| Formula | Symmetry | System | Theory | Remark | Result |
|---|---|---|---|---|---|
| Si0.09375Ge0.90625/In0.3125Ga0.6875P on GaAs(001) | - | - | ML-HSE06 with spin–orbit coupling | this method failed a lab check | band offset VBM(Si₀.₀₉₃₇₅Ge₀.₉₀₆₂₅) − VBM(In₀.₃₁₂₅Ga₀.₆₈₇₅P) 0.88 eV |
| Ca₂PbGeTe₄ | Cmmm, #65 | (130) surface plane | ML-r2SCAN+rVV10 | - | E_vac − E_VBM 4.53 eV |